CaGa2Cl8 in #12
functional: ML-r²SCAN+rVV10
E_coh with spin-orbit coupling: 3.41 eV/atom

Zr2Pd9In in #123
functional: ML-r2SCAN meta-GGA
E_coh with spin-orbit coupling: 4.97 eV/atom

V8Te3S9 in #187
functional: ML-r²SCAN+rVV10
E_coh with spin-orbit coupling: 4.62 eV/atom

La8AsSe3S4 in #166
functional: ML-r²SCAN+rVV10
E_coh with spin-orbit coupling: 5.86 eV/atom

CuV2S6 in #8
functional: ML-r²SCAN+rVV10
E_coh with spin-orbit coupling: 4.27 eV/atom

ScMgBi2 in #160
functional: ML-r²SCAN+rVV10
E_coh with spin-orbit coupling: 2.95 eV/atom

NaTl3Se4 in #123
functional: ML-r²SCAN+rVV10
E_coh with spin-orbit coupling: 2.64 eV/atom

Sc4HfCo5 in #123
functional: ML-r2SCAN meta-GGA
E_coh with spin-orbit coupling: 4.85 eV/atom

CaLa3In4 in #123
functional: ML-r2SCAN meta-GGA
E_coh with spin-orbit coupling: 3.48 eV/atom

Hf3Cu2Pt in #123
functional: ML-r2SCAN meta-GGA
E_coh with spin-orbit coupling: 5.62 eV/atom

Hf4IrAs in #124
functional: ML-r2SCAN meta-GGA
E_coh with spin-orbit coupling: 6.33 eV/atom

Lu2Hf3 in #10
functional: ML-r2SCAN meta-GGA
E_coh with spin-orbit coupling: 5.20 eV/atom